A fitted model's guesses for real and hypothetical materials (not simulated directly).

1. GaScP2 (space group Pmc2_1), antisite P on the Sc sublattice: ML-r2SCAN with HSE06 band edges (remark: further charges may be stable) (0/−) acceptor level above the valence band 1.41 eV
2. glassy InGaSe (atomic ratio In:Ga:Se = 44:24:32): ML-r2SCAN+rVV10 (remark: a learned potential made the glass) dens. 5.86 g/cm^3
3. La3Mg2Ge4 (space group C2/m): ML-r²SCAN compression modulus 65 GPa
4. FeAl64 (space group P-43m): ML-r²SCAN (remark: without LO-TO splitting) ω_max(Γ) 397 cm-1
5. amorphous Ta57Ni43 oxide: ML-r2SCAN+rVV10 (remark: a learned potential made the glass) formation energy per atom (E_form) -2.65 eV/atom
6. Ni5AsSe2 (space group I4/mmm): ML-r2SCAN+rVV10 shear modulus 33.5 GPa
7. AgSbF6 (space group Fm-3m): ML-r²SCAN estimated E_gap 2.09 eV
8. (001) BeSi2CN2 surface (space group I-4m2): ML-r²SCAN ionisation energy 4.57 eV